Learned estimates of DFT results for real and hypothetical materials (not calculations):

Calculations on Ba4La6Mn2Si2O19 (space group P21, no. 4) with ML-r2SCAN+U and HSE06 yield a refractive index (RI) of 1.94.
Calculations on CdAgF4 (space group I4/mcm, no. 140) with ML-r2SCAN and HSE06 yield a total IR intensity of 1255 km/mol.